Approximate values: calculated results with some random noise added.

Approximate r²SCAN+rVV10 with HSE06 band edges hole barrier from the lower sheet into the upper for GaTe/HfSSe bilayer (remark: this method failed a lab check: barrier for holes): about -0.7 eV.
Approximate r²SCAN+rVV10 with HSE06 band edges puts the hole barrier from the lower sheet into the upper for SnS₂/W₀.₇₅Mo₀.₂₅Te₂ bilayer (remark: unreliable, as it has next to no gap; this method failed a lab check: barrier for holes) at about 2.0 eV.
The short answer is that the approximate r²SCAN+rVV10 with HSE06 band edges hole barrier from the lower sheet into the upper for PdS₂/PtSeTe bilayer (remark: this method failed a lab check: barrier for holes) is about 1.0 eV.
The approximate r²SCAN+rVV10 with HSE06 band edges result for the hole barrier from the lower sheet into the upper of HfSeS/HfS₂ bilayer (remark: this method failed a lab check: barrier for holes) is about -0.73 eV.
Within approximate r²SCAN+rVV10 with HSE06 band edges, the hole barrier from the lower sheet into the upper for W₀.₇₅Mo₀.₂₅Te₂/PtTeSe bilayer (remark: this method failed a lab check: barrier for holes) comes to about -0.45 eV.
For the hole barrier from the lower sheet into the upper of SiH/SnSe₂ bilayer (remark: unreliable, as it has next to no gap; this method failed a lab check: barrier for holes), approximate r²SCAN+rVV10 with HSE06 band edges yields about -0.47 eV.
Within the approximate r²SCAN+rVV10 with HSE06 band edges approximation, the hole barrier from the lower sheet into the upper for MoTeS/ZrS₂ bilayer (remark: this method failed a lab check: barrier for holes) takes the value -0.8 eV.
Going by approximate r²SCAN+rVV10 with HSE06 band edges, the hole barrier from the lower sheet into the upper for MoTeS/CdI₂ bilayer (remark: this method failed a lab check: barrier for holes) should be -0.53 eV.
Result for GaS/phosphorene bilayer (remark: this method failed a lab check: barrier for holes), approximate r²SCAN+rVV10 with HSE06 band edges level, hole barrier from the lower sheet into the upper: 1.32 eV.
Next is BiBrTe/GaSe bilayer (remark: this method failed a lab check: barrier for holes), where approximate r²SCAN+rVV10 with HSE06 band edges puts the hole barrier from the lower sheet into the upper at about -0.78 eV.
With exchange and correlation described by approximate r²SCAN+rVV10 with HSE06 band edges, the hole barrier from the lower sheet into the upper for PtSSe/PdS₂ bilayer (remark: this method failed a lab check: barrier for holes) is about -0.2 eV.
The approximate r²SCAN+rVV10 with HSE06 band edges result for the hole barrier from the lower sheet into the upper of MgBr₂/SnS₂ bilayer (remark: this method failed a lab check: barrier for holes) is about 0.80 eV.
In the approximate r²SCAN+rVV10 with HSE06 band edges description of MoSeS/W₀.₅Mo₀.₅S₂ bilayer (remark: this method failed a lab check: barrier for holes), the hole barrier from the lower sheet into the upper is about 0.4 eV.
We report the approximate r²SCAN+rVV10 with HSE06 band edges hole barrier from the lower sheet into the upper for GeS on SnSb2Te4 (remark: this method failed a lab check: barrier for holes) as 0.8 eV.
Note on SnSe₂/SnS₂ bilayer (remark: this method failed a lab check: barrier for holes): hole barrier from the lower sheet into the upper with approximate r²SCAN+rVV10 with HSE06 band edges is about -0.4 eV.
